Machine-learning estimates, not calculations

## Si, nickel interstitial defect paired with a vanadium interstitial defect
ML-predicted hybrid DFT (HSE06) results
binding energy (positive if they attract) (Ni_i(0) + vanadium_i(+1) → Ni_i–vanadium_i(+1)): 0.33 eV

## monoclinic ZrO2, nearest-neighbour configuration of In at a site normally held by Zr and As on the O sublattice
estimated HSE06 results
neutral binding energy: 2.6 eV

## wurtzite GaN, nearest-neighbor pair of a gallium atom at an interstitial site and an arsenic atom occupying a gallium site
ML-HSE06 results
binding energy (attraction positive) for As_Ga(+2) + Ga_i(+3) → As_Ga–Ga_i(+5): -2.6 eV

## bixbyite In2O3, Ni on In's site next to Sr on In's site
estimated HSE06 results
E_B (neutral): 1.04 eV

## germanium, complex of P in place of one Ge atom and a Cl atom at an interstitial site
ML-estimated HSE06 results
binding energy, neutral complex from neutral partners: 0.68 eV

## B3 AlAs, extra, interstitial N atom beside an O atom occupying an As site
ML-estimated HSE06 results
Fermi-level-dependent binding energy at the conduction band's bottom: 0.67 eV

## zinc-blende GaSb, substitutional barium on the gallium sublattice next to indium at a gallium site
surrogate HSE06 results
binding energy with pair and constituents neutral: -0.03 eV

## alpha-quartz SiO2, interstitial C next to interstitial K
ML-estimated HSE06 results
neutral-state association energy: 3.98 eV